Estimated by a model fitted to DFT

## La(001) on an AlPO4(10−12) substrate
surrogate r2SCAN+rVV10 results
remark: this method failed a lab check: a work of adhesion's change between two substrates
interfacial cleavage energy: 1.3 J/m²

## trigonal ZrTe2(0001) deposited on cubic SiC2N4(100)
surrogate r2SCAN+rVV10 results
remark: this method failed a lab check: work of separation
work of separation (WoS): 0.2 J/m²

## cubic TiW(110) [bcc (110)] deposited on cubic HfW2(110)
surrogate r2SCAN+rVV10 results
work of separation (WoS): 5 J/m²

## Pm-3m MgAg(110) on P-62m Pd2Si(10-10)
surrogate r2SCAN+rVV10 results
work of separation (WoS): 2.5 J/m²

## tetragonal TiAlN2(110) [rock salt (100)] deposited on cubic CaSe(100)
surrogate r2SCAN+rVV10 results
remark: this method failed a lab check: work of separation
work of separation (WoS): 0.6 J/m²

## cubic TaN(100) deposited on tetragonal RuO2(101)
surrogate r2SCAN+rVV10 results
work of separation (WoS): 3.6 J/m²

## Pt3Sn(111) on a WC-terminated W2C(110) substrate
surrogate r2SCAN+rVV10 results
remark: this method has passed no lab check, and failed one on pairs that react
interfacial cleavage energy: 3.7 J/m²

## F-43m ZnTe(111)B on P-3m1 TiS2(0001)
surrogate r2SCAN+rVV10 results
work of separation (WoS): 0.3 J/m²

## P63/mmc PdTe(0001) on R-3m KDyS2(0001)
surrogate r2SCAN+rVV10 results
remark: this method failed a lab check: work of separation
work of separation (WoS): 0.4 J/m²

## tetragonal RuO2(100) deposited on hexagonal GaS(0001)
surrogate r2SCAN+rVV10 results
remark: this method failed a lab check: work of separation
work of separation (WoS): 0.3 J/m²

## P42/nmc ZrO2(001) on Fm-3m KH(100)
surrogate r2SCAN+rVV10 results
work of separation (WoS): 0.3 J/m²

## P6/mmm YSi2(11-20) on Pm-3m CoAl(100)
surrogate r2SCAN+rVV10 results
work of separation (WoS): 4.9 J/m²